ML estimates (not simulated directly)

amorphous SiO2/HfO2 with an oxide layer of 75% Ta and 25% La by ML-DFT (r2SCAN) (remark: a learned potential made the glass; this method failed a lab check; the HfO2 is largely crystalline) → ΔVt -0.264 V
monoclinic antimony monophosphide (SbP) (space group #8) by ML-r²SCAN+rVV10 → predicted bandgap 0.00 eV